ML estimates for materials that may not exist (not calculations).

Calculations on Co9Mo2Ti [R-3m] with ML-r²SCAN yield a K_0 of 211 GPa.

With ML-r²SCAN+U, we obtain for the V_{Sr}⁰ defect in NiMgSrCl6 [P-31c] (in the strontium-rich limit) a defect formation energy of 10.98 eV.

Calculations on R-3 CaSnO3(0001) on Cmcm SnSe(010) with ML-r²SCAN+rVV10 with HSE06 band edges yield a VBO (CaSnO3 relative to SnSe) of -2.92 eV.

With ML-r²SCAN, we obtain for CsRhSi2O6 [P-1] an E_f of -2.33 eV/atom.

With ML-r²SCAN+U+rVV10, we obtain for ordered Cs1.5Rb1.5AgTe2 [P-1] (remark: without LO-TO splitting) an ω_max(Γ) of 151 cm^-1.

With ML-r²SCAN+U and HSE06, we obtain for CrV3Ta2Sr2Ba4O18 [P-1] a total (electronic + ionic) dielectric constant of 38.3.

Calculations on melt-quenched amorphous Si-Ba-O-N (cation ratio Si:Ba = 70:30, N/(N+O) = 0.35) with ML-r²SCAN (remark: a learned potential made the glass) yield a static dielectric constant of 9.7.

Calculations on melt-quenched amorphous InGaZrZnOx (In:Ga:Zr:Zn = 45:34:17:4) with ML-r²SCAN (remark: a learned potential made the glass) yield a static dielectric constant of 15.8.